Estimates for ideal, clean interfaces

ML-estimated r2SCAN+rVV10 run on Bi(0001)/Ti₃O(0001) stack finished: separation work = 1.55 J m⁻²